Predictions of a model fitted to DFT for possibly hypothetical materials

crystal; space group; method; modulus of elasticity in shear [GPa]
Mg2Ru6C; Fm-3m; ML-r²SCAN; 100
Au2O(TeO3)2; Cm; ML-r2SCAN+D4; 23
RbYPt4; Fddd; ML-r²SCAN; 33
Sc6F7Br; Cmcm; ML-r2SCAN+rVV10; 25
LaPd6Al; P4/mmm; ML-r²SCAN; 41
Mn3GeO4; Pmn2_1; ML-r2SCAN+U; 16
Hf3S4; P6_3/m; ML-r²SCAN; 50
SrPdIn3; I4mm; ML-r²SCAN; 20
Ca2Sc3Bi4; P2_1/c; ML-r2SCAN+rVV10; 32
Ag2MgNiF6; P-1; ML-r2SCAN+U; 27
NaCuAl2Se4; I-4; ML-r²SCAN; 18
Sr3Fe3Pt8Au12; R3m; ML-r²SCAN; 38
KGaTiO4; I-4; ML-r²SCAN; 17
Ag2P7; C2/m; ML-r²SCAN; 36
Fr2KGa2AgCl10; Cc; ML-r2SCAN+rVV10; 6
MgNb3Al3Cu6Ni3; F-43m; ML-r²SCAN; 79
CaTePbSe; R-3m; ML-r2SCAN+rVV10; 26
Cs3RbAg2Sb2; P-1; ML-r2SCAN+rVV10; 7
Ra2PO2N2H; P2_12_12_1; ML-r²SCAN; 34
Ca4FeBiTa2O12; P1; ML-r²SCAN; 76
Y2Ti4AgAu; P-1; ML-r²SCAN; 37
Y7Al3Zn5SnIr2; P2/m; ML-r²SCAN; 42
C12H10BrN3O2S; P-1; ML-r2SCAN+rVV10; 6
V6CoSi; Pm-3; ML-r²SCAN; 105